Properties predicted by machine learning for known or invented materials.

Calculations on amorphous Si90B10 oxynitride with 35% N with ML-r²SCAN+rVV10 (remark: a learned potential made the glass) yield a Young's modulus of elasticity of 116 GPa. Calculations on ML Sb$_{2}$Te$_{3}$ in contact with NbC(100) with ML-r²SCAN+rVV10 with HSE06 band edges (remark: this method failed a lab check) yield a Schottky barrier Φ$_{n}$ of -0.4 eV.